Approximate values from a learned model for possibly hypothetical materials (not calculations).

AgCrSeS (space group I212121); ML-r²SCANh; static k value 11.4
Rb₈Sn₃GeCl₁₈F₆ (space group Fdd2, #43); ML-r2SCAN; static k value 5.73
LaMgPO (space group R3̄m, #166); ML-r2SCAN; static k value 16.6
MnFePd₂F₁₂ (space group P1, #1); ML-r²SCAN+U and HSE06; static k value 6.7
Li2Al2GeTeO9 (space group P21/m); ML-HSE06; static k value 12.6
SrPtP₂O₇ (space group Imma, #74); ML-r²SCAN+U; static k value 7.4
Zn₂AuF₅ (space group C2/c, #15); ML-r2SCAN; static k value 7.6
BaLa₆O₄(AsO₄)₄ (space group P1̄, #2); ML-HSE06; static k value 16.2
Be2HgMoS5 (space group Cccm); ML-r²SCAN and r²SCAN+rVV10; static k value 10.3
Hf(SeO3)2 (space group P-3); ML-r²SCAN and HSE06; static k value 10.7
CsLiAl₄Sb₂Te₄ (space group P1, #1); ML-r2SCAN; static k value 10.5
BaAs4S2 (space group Pnma); ML-r²SCAN and r²SCAN+rVV10; static k value 11.5
LiMnNbO₄ (space group Pnma, #62); ML-r²SCAN+U and HSE06; static k value 19.0
K₂NaLuP₂ (space group Ibam, #72); ML-r2SCAN; static k value 10.6
Ga₄Ge₄P₂Se₆S₇ (space group R3m, #160); ML-r2SCAN; static k value 11.4
Ca₄Ti₅Sn₄O₂₂ (space group P2₁, #4); ML-r2SCAN; static k value 32.4
PbHf₂O₆ (space group Pbcn, #60); ML-r2SCAN; static k value 21.9
BaCu₁₅P₂RhO₂₀ (space group P1, #1); ML-r²SCAN+U and HSE06; static k value 11.5
Y₂TaNbSb₄O₁₄ (space group C222₁, #20); ML-r²SCANh; static k value 30.0
monoclinic lithium aluminum hexafluoride; ML-r2SCAN; static k value 7.0
Lu₄HfO₈ (space group C2/c, #15); ML-r2SCAN; static k value 14.1
Ca₂NiN₂ (space group I4/mmm, #139); ML-r²SCAN and HSE06; static k value 13.8
AsVO₅ (space group P2₁2₁2₁, #19); ML-HSE06; static k value 9.5
NaClO4 (space group Cmcm); ML-r2SCAN; static k value 4.89
Na₃Y₃(AuO₃)₄ (space group P6₃mc, #186); ML-r2SCAN; static k value 9.8
MgAlAsTe (space group P3m1, #156); ML-r²SCAN and r²SCAN+rVV10; static k value 9.2
BaCaGaF₇ (space group P2/c, #13); ML-r2SCAN; static k value 9.0
Zn4Se3O (space group P-43m); ML-r²SCANh; static k value 10.3
Sr₅La₂Ag₂Bi₂O₆ (space group Pc, #7); ML-r2SCAN; static k value 21.7
scandium orthotantalate (ScTaO₄) (space group Pmmn, #59); ML-r2SCAN; static k value 35.3
Y₂O₂(TeO₃) (space group Aem2, #39); ML-PBE0; static k value 12.8
H4B2O4 (space group P-1); ML-r2SCAN; static k value 4.36